Estimates for ideal, clean interfaces

With estimated r2SCAN+rVV10, we obtain for Pm-3m LaPb3(100) on Pm-3m Sc3InN(110) a work of separation per unit area of 1.6 J m⁻².
Calculations on Pmn21 WTe2(001)/P-6m2 MoP(10-10) with estimated r2SCAN+rVV10 yield a work of separation per unit area of 0.5 J m⁻².
Calculations on P63/mmc Ti2InN(10-10)/Fm-3m RbCl(100) with estimated r2SCAN+rVV10 (remark: this method failed a lab check: work of separation) yield a work of separation per unit area of 0.2 J m⁻².
With estimated r2SCAN+rVV10, we obtain for P6/mmm SrPd5(10-10)/P-3c1 Mg4Ta2O9(0001) (remark: this method failed a lab check: work of separation) a work of separation per unit area of 1 J m⁻².
With estimated r2SCAN+rVV10, we obtain for Pm-3m MgPd(100) on Pna21 ZnCl2(110) (remark: this method failed a lab check: work of separation) a work of separation per unit area of 1 J m⁻².
Calculations on Cmcm Fe3Al2Si4(001) on Fm-3m BaSe(100) with estimated r2SCAN+rVV10 (remark: this method failed a lab check: work of separation) yield a work of separation per unit area of 1 J m⁻².
With estimated r2SCAN+rVV10, we obtain for Pnma BiF3(101)/P4/mmm K2PdCl4(100) a work of separation per unit area of 0.3 J m⁻².
Calculations on P4/mmm TiAl(001)/Cm InGa3N4(010) [wurtzite (11-20)] with estimated r2SCAN+rVV10 (remark: this method failed a lab check: work of separation) yield a work of separation per unit area of 3.9 J m⁻².
With estimated r2SCAN+rVV10, we obtain for P4/nmm ZrSiS(001)/R-3m Bi2Se3(0001) (remark: this method failed a lab check: work of separation) a work of separation per unit area of 0.3 J m⁻².
With estimated r2SCAN+rVV10, we obtain for Fm-3m Cu(100)/Pnma Ca2Sn(100) (remark: this method failed a lab check: work of separation) a work of separation per unit area of 1.7 J m⁻².
Calculations on P63/mmc Nb2AlC(0001)/P21/c Sr2B2O5(001) with estimated r2SCAN+rVV10 (remark: this method failed a lab check: work of separation) yield a work of separation per unit area of 1.3 J m⁻².
Calculations on Pa-3 PtP2(110)/Pm-3m KTaO3(110) with estimated r2SCAN+rVV10 yield a work of separation per unit area of 1.4 J m⁻².
Calculations on P6/mmm YbSi2(10-11)/I-42d CuInTe2(110) with estimated r2SCAN+rVV10 (remark: this method failed a lab check: work of separation) yield a work of separation per unit area of 0.9 J m⁻².
Calculations on P21/m HfTe3(001)/I4/mcm Mo2B(211) with estimated r2SCAN+rVV10 yield a work of separation per unit area of 1.9 J m⁻².
With estimated r2SCAN+rVV10, we obtain for P-3m1 Cs2PtC2(11-20)/P-3m1 MgO2H2(0001) a work of separation per unit area of 0.4 J m⁻².
Calculations on the Sc(0001)/M′-fergusonite-type YTaO4(010) interface with estimated r2SCAN+rVV10 (remark: this method failed a lab check: a work of adhesion's change between two substrates) yield an interface separation energy of 1.7 J m⁻².
With estimated r2SCAN+rVV10, we obtain for P4/mmm Ba2Nb5O9(001)/Fm-3m ThSe(100) a work of separation per unit area of 2.1 J m⁻².
With estimated r2SCAN+rVV10, we obtain for Fm-3m Ni(111)/Pm-3m Ca3SnO(100) (remark: this method failed a lab check: work of separation) a work of separation per unit area of 1.3 J m⁻².
With estimated r2SCAN+rVV10, we obtain for Fm-3m K2Te(110) on P-4m2 InGaAs2(100) [zincblende (110)] a work of separation per unit area of 0.6 J m⁻².
Calculations on Pnma Ru4Si3(001)/Fm-3m PtIn2(111) with estimated r2SCAN+rVV10 yield a work of separation per unit area of 2.6 J m⁻².
Calculations on C2/c LuNbO4(110) on Pm-3m RbCaF3(100) with estimated r2SCAN+rVV10 yield a work of separation per unit area of 1.3 J m⁻².
With estimated r2SCAN+rVV10, we obtain for P-6m2 LiPd(0001)/Fm-3m LaBi(100) a work of separation per unit area of 1.8 J m⁻².
With estimated r2SCAN+rVV10, we obtain for P63/mmc Be(0001) on P42/mnm MnO2(101) (remark: this method failed a lab check: work of separation) a work of separation per unit area of 2.9 J m⁻².
With estimated r2SCAN+rVV10, we obtain for P-3m1 Ta2C(0001)/I4/mmm WSi2(101) a work of separation per unit area of 4.7 J m⁻².
With estimated r2SCAN+rVV10, we obtain for Fm-3m CoSi2(111) on I41/amd NbBO4(100) (remark: this method failed a lab check: work of separation) a work of separation per unit area of 1.5 J m⁻².
Calculations on Fm-3m ThGe(100)/P-421c Pd4Se(001) with estimated r2SCAN+rVV10 yield a work of separation per unit area of 3.3 J m⁻².
Calculations on P-6m2 WC(10-10) on Pm-3m Pd3Sn(111) with estimated r2SCAN+rVV10 yield a work of separation per unit area of 3 J m⁻².
Calculations on P-6m2 WN(10-10) on P42/mnm MoO2(100) with estimated r2SCAN+rVV10 yield a work of separation per unit area of 0.8 J m⁻².
Calculations on Pnma LaLuO3(001)/I-42d CuGaTe2(110) with estimated r2SCAN+rVV10 yield a work of separation per unit area of 1.2 J m⁻².
With estimated r2SCAN+rVV10, we obtain for R-3m LiPb(11-20) on Im-3m Cr(111) a work of separation per unit area of 2.1 J m⁻².
Calculations on I4/mmm TiGa3(112)/R-3m CaCN2(01-12) with estimated r2SCAN+rVV10 (remark: this method failed a lab check: work of separation) yield a work of separation per unit area of 0.8 J m⁻².
With estimated r2SCAN+rVV10, we obtain for P4/mmm MnIr(101)/P63/mmc Zn(0001) a work of separation per unit area of 3 J m⁻².